Estimated by a model fitted to DFT

ML-r²SCAN run on ZrSiO4 (space group I41/amd), Ge migration by the interstitial mechanism, zircon-type, charge +4 finished: migration barrier = 1.14 eV
estimated r²SCAN run on BeO (space group P63mc), Sb migration by the interstitial mechanism, wurtzite, charge -1 finished: migration barrier = 1.29 eV
ML-estimated HSE06 run on HfSiO4 (space group I41/amd), Fe migration by the interstitial mechanism, zircon-type, charge +2 finished: migration barrier = 0.56 eV
ML-r²SCAN run on ZrO2 (zirconium oxide) (space group No. 14), migration of the Sb interstitial, monoclinic, q = +3 finished: migration barrier = 2.51 eV
ML-r²SCAN run on Si3N4 (space group P63/m), Ti migration by the interstitial mechanism, β-phase, charge 0 finished: migration barrier = 0.62 eV
surrogate HSE06 run on Y2O3 (space group Ia-3), P migration by the vacancy mechanism, bixbyite, on Y's site, paired with a vacancy of Y, charge -1 finished: migration barrier = 3.08 eV
ML-predicted r²SCAN run on Ge (germanium), diffusion of Ge-site vanadium via Ge vacancies, q = 0 finished: migration barrier = 1.34 eV
ML-r²SCAN run on ZnO (zinc(II) oxide), diffusion of Zn-site In via Zn vacancies, q = -1 finished: migration barrier = 1.2 eV
ML-r²SCAN run on ZnS (zinc(II) sulfide) (space group No. 216), migration of the Si interstitial, zinc-blende, q = 0 finished: migration barrier = 0.81 eV
ML-HSE06 run on SiC (silicon carbide) (space group No. 216), diffusion of Si-site O via Si vacancies, 3C, q = +1 finished: migration barrier = 7.6 eV
ML-predicted r²SCAN run on WS2 (tungsten disulphide) (space group No. 194), migration of the Cr interstitial, bulk 2H, q = 0 finished: migration barrier = 1.05 eV
ML-HSE06 run on GaP (gallium(III) phosphide), diffusion of P-site As via P vacancies, q = -3 finished: migration barrier = 2.97 eV
estimated HSE06 run on HfO2 (space group Pca21), Be migration by the vacancy mechanism, polar orthorhombic, on Hf's site, paired with a vacancy of Hf, charge -6 finished: migration barrier = 1.96 eV
estimated HSE06 run on BAs (boron arsenide) (space group No. 216), diffusion of B-site La via B vacancies, zinc-blende, q = +3 finished: migration barrier = 4.25 eV
surrogate r²SCAN run on Sc2O3 (scandium(III) oxide) (space group No. 206), migration of the B interstitial, bixbyite, q = -1 finished: migration barrier = 1.79 eV
ML-estimated r²SCAN run on LaAlO3 (space group R-3c), Pd migration by the interstitial mechanism, rhombohedral, charge 0 finished: migration barrier = 1.23 eV
ML-estimated r²SCAN run on C (carbon) (space group No. 227), diffusion of C-site Pd via C vacancies, diamond-cubic, q = -1 finished: migration barrier = 8.06 eV
ML-estimated r²SCAN run on Al2O3 (aluminium oxide) (space group No. 167), diffusion of O-site C via O vacancies, corundum, q = +2 finished: migration barrier = 2.69 eV
ML-r²SCAN run on TiC (space group Fm-3m), Sr migration by the vacancy mechanism, rock-salt, on C's site, paired with a vacancy of C finished: migration barrier = 4.34 eV
ML-predicted HSE06 run on GeO2 (space group P42/mnm), B migration by the interstitial mechanism, rutile, charge +3 finished: migration barrier = 0.91 eV
surrogate r²SCAN run on Ga2O3 (gallia) (space group No. 12), migration of the He interstitial, β-phase, q = +2 finished: migration barrier = 0.7 eV
ML-predicted HSE06 run on AlAs (aluminum arsenide), migration of the Br interstitial, q = -1 finished: migration barrier = 1.13 eV
ML-HSE06 run on Cu2O (dicopper oxide) (space group No. 224), migration of the S interstitial, cuprite, q = 0 finished: migration barrier = 0.78 eV
ML-predicted HSE06 run on Si (space group Fd-3m), Sn migration by the vacancy mechanism, diamond-cubic, on Si's site, paired with a vacancy of Si, charge +1 finished: migration barrier = 1.71 eV